Machine-learning estimates, not calculations

We ran ML-estimated HSE06 on Se_i migration in α-quartz silica (net charge 0) and found that its migration barrier is 0.81 eV.